Estimated by a model fitted to DFT

[ML-predicted HSE06] zircon-type HfSiO4, single Zr atom replacing Si next to Al substituting for Si (remark: shallow levels aren't counted): +2/+1 charge-state transition energy above the VBM = 0.03 eV
[estimated HSE06] HfZrO4 [Pc], Cu_i interstitial beside iodine on the oxygen site, an ordered alloy (remark: shallow levels aren't counted): location of ε(+6/+5) above the valence band edge = 0.47 eV
[ML-HSE06] diamond cubic Si [Fd-3m], oxygen atom occupying a silicon site paired with an oxygen interstitial (remark: shallow levels aren't counted): ε(+2/+1) referenced to the valence band edge = 0.16 eV
[ML-predicted HSE06] ceria (CeO2), single Ge atom replacing Ce directly beside interstitial Ni (remark: shallow levels aren't counted): ε(+2/+1) above the valence band maximum = 2.11 eV